| crystal | space group | functional | n |
|---|---|---|---|
| monoclinic Sr3TiW2O9 | C2 | ML-HSE06 | 2.9 |
| tetragonal Hf2SnO6 | P42/mnm | ML-HSE06, of the electrons alone, at long wavelengths | 2.0 |
| orthorhombic BeC4N6 | Pnma | ML-HSE06 | 1.62 |
| monoclinic ZrSi2O6 | C2/c | ML-r2SCAN, of the electrons alone, at long wavelengths | 1.7 |
| trigonal SrRuUO6 | P312 | ML-r2SCAN and HSE06 | 2.1 |
| triclinic Mn2ScTaO6 | P1 | ML-r2SCAN+U and HSE06 | 2.1 |
| monoclinic Hg3TiS2Cl6 | P21/c | ML-r2SCAN and r2SCAN+rVV10 | 2.2 |
| orthorhombic Ca2YAlS5 | Cmc21 | ML-HSE06 | 2.2 |
| triclinic BaBiO(AsO4) | P-1 | ML-r²SCAN | 1.9 |
| Sr2Mg2GeSn | P4mm | ML-r²SCAN | 4.0 |
| tetragonal Mg2TeS | I-42d | ML-r²SCAN | 2.1 |
| orthorhombic YMg2AsN4 | Pmn21 | ML-r²SCAN | 2.2 |
| MgW2O6 | Pmn21 | ML-HSE06 | 2.9 |
| Ca3MgNi2(CO3)6 | P-1 | ML-HSE06 | 1.7 |
| Ba2YbNbO6 | Fm-3m | ML-HSE06 | 2.0 |
| triclinic CrSn2V2O8 | P1 | ML-PBEsol+U, on the structure from r2SCAN+U, of the electrons alone, at long wavelengths | 2.7 |
| TiSiF6 | R-3 | ML-r2SCAN+U and HSE06 | 1.43 |
| monoclinic Fe3O2(PO4)2 | P21/c | ML-HSE06, on the structure from r2SCAN+U, of the electrons alone, at long wavelengths | 2.1 |
| Ca2InPaS6 | P21/c | ML-PBEsol, of the electrons alone, at long wavelengths | 2.7 |
| monoclinic Hg2V2O7 | C2/m | ML-r2SCANh, of the electrons alone, at long wavelengths | 2.1 |
| tetragonal KNaEuNbO5 | P4/nmm | ML-r2SCAN and HSE06 | 1.8 |
| Ba3CaTiUO9 | P63mc | ML-HSE06 | 1.9 |
| orthorhombic Sc3TaO7 | Cmcm | ML-HSE06 | 2.1 |
| monoclinic KLiInF5 | C2/c | ML-r²SCAN | 1.41 |
| monoclinic NaBaP3O6N3H3 | C2/m | ML-r²SCAN | 1.64 |
| monoclinic Li4Y6PtPbO24 | C2 | ML-r2SCAN and HSE06 | 2.0 |
| monoclinic Ba2CoMo3F11 | C2/m | ML-HSE06 | 1.7 |
| monoclinic BaBeSnHgS4 | Cm | ML-HSE06 | 2.6 |
| monoclinic La2SnO4 | P21/c | ML-r²SCAN | 2.2 |
| monoclinic AgInOS | Cc | ML-r2SCAN and r2SCAN+rVV10 | 2.5 |
| monoclinic C13H8CuN7S | P21/m | ML-HSE06 | 1.9 |
| SnP2Se6 | R3 | ML-HSE06 | 2.7 |